- Sr2CoSbO6 (C2/m), Sr vacancy diffusion, ion charge: 2, path: the easiest: ML-HSE06 on a learned potential's paths migration energy 2.78 eV
- SrTa2O6 (Pbam), O migration by the vacancy mechanism, charge: -2, path: the easiest: ML-HSE06 on a learned potential's paths migration energy 0.66 eV
- K2Sr8Te9 (P4/nmm), migration of the Sr interstitial, ion charge: 1, path: the easiest: ML-r2SCAN on a learned potential's paths migration energy 0.92 eV
- MgSe (P63mc), Se migration by the interstitial mechanism, path: the easiest: ML-HSE06 on a learned potential's paths migration energy 0.47 eV
- SrCuO (P-6m2), O migration by the vacancy mechanism, charge: -2, path: the easiest: ML-r2SCAN on a learned potential's paths migration energy 1.38 eV
- Ni7ZnMg2 (I4/mmm), migration of the Ni interstitial, path: the easiest: ML-r2SCAN on a learned potential's paths migration energy 0.38 eV
- HgGeO3 (R3), Hg vacancy diffusion, ion charge: 2, path: the easiest: ML-r2SCAN on a learned potential's paths migration energy 0.87 eV
- CdIn2Te4 (I-4), Te migration by the vacancy mechanism, charge: 2, path: the easiest: ML-r2SCAN+rVV10 on a learned potential's paths migration energy 1.12 eV
- KLaTi2O6 (C2/c), O migration by the vacancy mechanism, charge: -2, path: the easiest: ML-HSE06 on a learned potential's paths migration energy 0.53 eV
- Ti3Pd12Sc (P4/mmm), Pd vacancy diffusion, path: the easiest: ML-r2SCAN on a learned potential's paths migration energy 1.08 eV
- Ta4As5 (I4/m), As vacancy diffusion, path: the easiest: ML-r2SCAN on a learned potential's paths migration energy 1.98 eV
- LiNiMnRuO6 (R3), Li migration by the vacancy mechanism, charge: 1, path: the easiest: ML-HSE06 on a learned potential's paths migration energy 1.31 eV